Surrogate-model predictions

Calculations on Be_{i}–Mn_{i} in 4H-silicon carbide (P6_3mc) with estimated HSE06 yield a binding energy (positive if they attract) (Be_i(0) + Mn_i(+1) → Be_i–Mn_i(+1)) of 1.45 eV. Calculations on Ag_{Si}–Al_{Si} in alpha-quartz silica with ML-predicted HSE06 (remark: shallow levels aren't counted) yield a transition level above valence band (-2/-3) of 4.31 eV. With estimated r2SCAN, we obtain for Ru migration by the interstitial mechanism in HfO2 (Pca21) (polar orthorhombic, charge +1) a migration barrier of 2.39 eV. With ML-estimated HSE06, we obtain for Be_{i}–O_{i} in monoclinic zirconium dioxide a binding energy (positive if they attract) (between neutral defects) of 5.07 eV. With estimated HSE06, we obtain for Ca_{Al}–N_{i} in AlN (aluminum nitride) a binding energy (positive if they attract) (Ca_Al(0) + N_i(+2) → Ca_Al–N_i(+2)) of 1.77 eV. With surrogate HSE06, we obtain for C_{Al}–Na_{Al} in α-aluminum oxide (remark: shallow levels aren't counted) a transition level above valence band (-1/-2) of 5.72 eV. With ML-predicted HSE06, we obtain for Ag_{Si}–Au_{Si} in Si (silicon) a binding energy (positive if they attract) (Ag_Si(0) + Au_Si(+1) → Ag_Si–Au_Si(+1)) of 1.63 eV. With ML-predicted HSE06, we obtain for V_{Ga}–Li_{i} in GaN (gallium nitride) a binding energy (positive if they attract) (v_Ga(-2) + Li_i(+1) → v_Ga–Li_i(-1)) of 2.62 eV.